# Machine-learning estimates for known or invented materials (not first-principles results)

When amorphous Se₃₉Ge₃₇As₁₆Si₈ is calculated with ML-r²SCAN+D3 (remark: a learned potential made the glass), the predicted Eg excluding tail states is 1.39 eV.

We ran ML-DFT-r2SCAN on amorphous Si₀.₈₁Ta₀.₁₃Y₀.₀₆OxNy (N/(N+O) = 0.39) (remark: a learned potential made the glass) and found that its predicted Eg including tail states is 2.52 eV.

When amorphous Ge39As24Si37 is calculated with ML-DFT-HSE06 (remark: a learned potential made the glass), the predicted Eg excluding tail states is 1.79 eV.

We ran ML-DFT-r2SCAN on amorphous Al₀.₄₂Si₀.₃₂Ti₀.₂₆OxNy (N/(N+O) = 0.21) (remark: a learned potential made the glass) and found that its predicted Eg including tail states is 2.26 eV.

We ran ML-DFT-HSE06 on amorphous S₃₇Sb₃₆As₂₇ (remark: a learned potential made the glass) and found that its predicted Eg excluding tail states is 1.76 eV.

We ran ML-r²SCAN+D3 on amorphous S₅₇Ge₃₀Te₁₃ (remark: a learned potential made the glass) and found that its predicted Eg excluding tail states is 1.83 eV.

When amorphous S₆₀Ge₃₄Si₆ is calculated with ML-DFT-HSE06 (remark: a learned potential made the glass), the predicted Eg excluding tail states is 2.74 eV.

When amorphous Se₄₉Te₃₁Ge₁₀As₁₀ is calculated with ML-DFT-HSE06 (remark: a learned potential made the glass), the predicted Eg excluding tail states is 1.77 eV.

We ran ML-DFT-r2SCAN on amorphous SiO₂-Y₂O₃-MgO (26.6 mol% Y₂O₃ and 11.4 mol% MgO, balance SiO₂) (remark: a learned potential made the glass) and found that its predicted Eg including tail states is 4.61 eV.

We ran ML-DFT-HSE06 on amorphous Te₇₃Si₁₄Se₉Ga₄ (remark: a learned potential made the glass) and found that its predicted Eg excluding tail states is 1.44 eV.

When amorphous Si61Y34La5 oxide is calculated with ML-DFT-r2SCAN (remark: a learned potential made the glass), the predicted Eg including tail states is 4.64 eV.

When amorphous Sc₀.₆₆Si₀.₂₉Y₀.₀₅OxNy (N/(N+O) = 0.06) is calculated with ML-DFT-HSE06 (remark: a learned potential made the glass), the predicted Eg including tail states is 4.79 eV.

We ran ML-DFT-HSE06 on amorphous Ge68La22Sr10 oxynitride with 13% N (remark: a learned potential made the glass) and found that its predicted Eg including tail states is 4.12 eV.

We ran ML-DFT-HSE06 on amorphous As₃₄S₃₃Al₁₉Ga₁₄ (remark: a learned potential made the glass) and found that its predicted Eg excluding tail states is 2.47 eV.

We ran ML-DFT-r2SCAN on amorphous Si₀.₇₃Sc₀.₂₇OxNy (N/(N+O) = 0.23) (remark: a learned potential made the glass) and found that its predicted Eg including tail states is 3.33 eV.

When amorphous Ga₄₃Se₄₁Sb₁₆ is calculated with ML-DFT-HSE06 (remark: a learned potential made the glass), the predicted Eg excluding tail states is 1.97 eV.

We ran ML-DFT-HSE06 on amorphous Al₂O₃-Y₂O₃-SiO₂ (42.6 mol% Y₂O₃ and 14.8 mol% SiO₂, balance Al₂O₃) (remark: a learned potential made the glass) and found that its predicted Eg including tail states is 5.27 eV.

We ran ML-DFT-HSE06 on amorphous Si₀.₇₆Ta₀.₂₄OxNy (N/(N+O) = 0.14) (remark: a learned potential made the glass) and found that its predicted Eg including tail states is 3.79 eV.

We ran ML-DFT-HSE06 on amorphous Si44Al43La13 oxide (remark: a learned potential made the glass) and found that its predicted Eg including tail states is 5.59 eV.

When amorphous Si₀.₆₁Al₀.₂₉Ta₀.₁OxNy (N/(N+O) = 0.4) is calculated with ML-DFT-HSE06 (remark: a learned potential made the glass), the predicted Eg including tail states is 3.77 eV.

We ran ML-DFT-r2SCAN on amorphous Ta₂O₅-Ga₂O₃-Sc₂O₃ (38 mol% Ga₂O₃ and 12 mol% Sc₂O₃, balance Ta₂O₅) (remark: a learned potential made the glass) and found that its predicted Eg including tail states is 3.77 eV.

We ran ML-r²SCAN+D3 on amorphous Te₅₃Ge₃₃Sb₁₄ (remark: a learned potential made the glass) and found that its predicted Eg excluding tail states is 0.94 eV.

When amorphous Se26Si74 is calculated with ML-DFT-HSE06 (remark: a learned potential made the glass), the predicted Eg excluding tail states is 2.11 eV.

We ran ML-DFT-HSE06 on amorphous Si₀.₆₈Al₀.₂₃Sr₀.₀₉OxNy (N/(N+O) = 0.22) (remark: a learned potential made the glass) and found that its predicted Eg including tail states is 4.70 eV.

We ran ML-DFT-HSE06 on amorphous Te₄₃Si₂₅Ge₂₁Ga₁₁ (remark: a learned potential made the glass) and found that its predicted Eg excluding tail states is 1.51 eV.

We ran ML-DFT-r2SCAN on amorphous La₂O₃-SiO₂-Al₂O₃-Sc₂O₃ (33.8 mol% La₂O₃, 7.2 mol% Al₂O₃ and 2.9 mol% Sc₂O₃, balance SiO₂) (remark: a learned potential made the glass) and found that its predicted Eg including tail states is 4.49 eV.

We ran ML-DFT-r2SCAN on amorphous Al₂O₃-MgO-TiO₂ (31.6 mol% Al₂O₃ and 6.6 mol% TiO₂, balance MgO) (remark: a learned potential made the glass) and found that its predicted Eg including tail states is 3.49 eV.

We ran ML-DFT-HSE06 on amorphous Ga54La46 oxide (remark: a learned potential made the glass) and found that its predicted Eg including tail states is 4.70 eV.

When amorphous Si47Y25Al18Ti10 oxynitride with 16% N is calculated with ML-DFT-HSE06 (remark: a learned potential made the glass), the predicted Eg including tail states is 3.85 eV.

We ran ML-DFT-r2SCAN on amorphous Ga₀.₅₁Ta₀.₄₉OxNy (N/(N+O) = 0.22) (remark: a learned potential made the glass) and found that its predicted Eg including tail states is 2.88 eV.

We ran ML-DFT-HSE06 on amorphous Si₀.₇₈Ta₀.₁₆Mg₀.₀₆OxNy (N/(N+O) = 0.39) (remark: a learned potential made the glass) and found that its predicted Eg including tail states is 3.39 eV.

We ran ML-DFT-HSE06 on amorphous Te₈₇S₁₃ (remark: a learned potential made the glass) and found that its predicted Eg excluding tail states is 1.15 eV.